Calculated results with some random noise added

Formula, Space group, Case, Functional, Remark, Result
MgO, -, "Pt_i diffusion, +2 charge state", approximate r²SCAN, -, E_mig for 3D diffusion 0.92 eV
wurtzite BeO, -, "Ga_i diffusion, +1 charge state", approximate HSE, -, ΔE_m for migration in the (0 0 1) plane 1.64 eV
alpha-Al2O3, "R-3c, no. 167", F_O-V_O associate, approximate HSE, -, pair binding energy for F_O^+ + V_O^- → (F_O-V_O)^0 (positive means attraction) 1.44 eV
sinoite (Si2N2O), -, O_N-V_N associate, approximate HSE, O_N–v_N(+4) can rearrange into a lower defect; O_N–v_N(+4) may not be converged; at or just beyond a band edge in HSE06, E(4+/2+) - E_VBM -0.21 eV
4H-SiC, -, Be_Si-Be_Si associate, approximate HSE, Be_Si–Be_Si can rearrange into a lower defect, E(-/2-) - E_VBM 1.2 eV
bixbyite In2O3, -, V_In, approximate HSE, the host may rearrange around v_In(+1), E(+/0) - E_VBM 0.93 eV
GaN, -, As_N-V_N associate, approximate HSE, -, E(0/-) - E_VBM 2.73 eV
AlN, -, Zn_Al-V_Al associate, approximate HSE, Zn_Al–v_Al can rearrange into a lower defect, E(0/-) - E_VBM 1.29 eV
alpha-CaF2, -, Na_Ca, approximate HSE, -, E(+/0) - E_VBM 0.51 eV
C, "Fd-3m, no. 227", B_C-H_i associate, approximate HSE, -, E_CBM - E(0/-) 0.88 eV
cubic Y2O3, -, F_O-N_O associate, approximate HSE, -, pair binding energy for F_O^+ + N_O^2+ → (F_O-N_O)^3+ (positive means attraction) -0.79 eV
rutile SnO2, -, Ta_Sn-V_Sn associate, approximate HSE, the host may rearrange around Ta_Sn–v_Sn(0); Ta_Sn–v_Sn can rearrange into a lower defect; v_Sn(0) can rearrange into a lower defect; the host may rearrange around v_Sn(0); v_Sn can rearrange into a lower defect, pair binding energy for E_F = E_v + E_g/2 (positive means attraction) 1.47 eV
molybdenite (MoS2), "P63/mmc, no. 194", C_S-Ta_Mo associate, approximate HSE, -, E(-/2-) - E_VBM 0.9 eV
monoclinic HfO2, -, S_O-V_O associate, approximate HSE, S_O–v_O(+8) is lower with its parts further apart; S_O–v_O(+8) has rearranged away from the named sites; S_O–v_O(+8) may not be converged; S_O–v_O(+6) is lower with its parts further apart; S_O–v_O(+6) has rearranged away from the named sites; S_O–v_O(+6) may not be converged; the host may rearrange around S_O–v_O(+6); the host may rearrange around S_O–v_O(+8); a level of S_O–v_O may be missing, E(8+/6+) - E_VBM 1.24 eV
GaAs, -, Te_As-H_i associate, approximate HSE, -, pair binding energy for Te_As^+ + H_i^+ → (Te_As-H_i)^2+ (positive means attraction) -0.33 eV
HfZrO4, Pc, "Sr on Hf's site next to interstitial H, an ordered alloy", approximate HSE, the host may rearrange around Sr_Hf–H_i(+2); the host may rearrange around Sr_Hf–H_i(+1), E(2+/+) - E_VBM 0.51 eV
zinc-blende InP, F-43m, Be on In's site next to N on P's site, approximate HSE, -, pair binding energy for Be_In^- + N_P^0 → (Be_In-N_P)^- (positive means attraction) -0.26 eV
GaSb, -, "V_Ga-mediated Hf_Ga diffusion, -2 charge state", approximate r²SCAN, "At the lowest form or the saddle a carrier is only weakly bound, and spreads over much of the supercell", E_mig for 3D diffusion 1.78 eV
c-BAs, -, C_As-V_As associate, approximate HSE, C_As–v_As(-1) can rearrange into a lower defect; C_As–v_As(-2) can rearrange into a lower defect; at or just beyond a band edge in HSE06, E_CBM - E(-/2-) -0.43 eV
HfSiO4, I41/amd, vacancy of O next to a vacancy of Si, approximate HSE, the host may rearrange around v_O–v_Si(-4); v_O–v_Si(-4) may not be converged; v_O–v_Si can rearrange into a lower defect; some electrons of v_O(-3) may be the host's own; v_Si(-4) may not be converged; v_Si can rearrange into a lower defect, "pair binding energy for n-type limit, E_F = E_c (positive means attraction) -2.71 eV"
monoclinic ZrO2, "P21/c, no. 14", Ge_Zr-Ta_Zr associate, approximate HSE, -, pair binding energy for neutral pair from neutral constituents (positive means attraction) 0.59 eV
h-BN, -, Mg_B-V_B associate, approximate HSE, Mg_B–v_B(-3) may not be converged; Mg_B–v_B(-4) may not be converged; Mg_B–v_B can rearrange into a lower defect, E_CBM - E(3-/4-) 0.15 eV
cubic Sc2O3, -, F_O-Zr_Sc associate, approximate HSE, -, pair binding energy for F_O^+ + Zr_Sc^0 → (F_O-Zr_Sc)^+ (positive means attraction) 0.27 eV
beta-Ga2O3, -, Ge_Ga-H_i associate, approximate HSE, -, pair binding energy for neutral pair from neutral constituents (positive means attraction) 0.07 eV
alpha-quartz SiO2, "P3221, no. 154", B_Si-F_i associate, approximate HSE, B_Si–F_i(0) can rearrange into a lower defect; B_Si–F_i can rearrange into a lower defect, E(0/-) - E_VBM 3.85 eV
Pt, Fm-3m, "C migration by the interstitial mechanism, fcc", approximate r²SCAN, -, E_mig for 3D diffusion 1.13 eV
ZnO, -, S_O-Sn_Zn associate, approximate HSE, -, "pair binding energy for n-type limit, E_F = E_c (positive means attraction) -0.49 eV"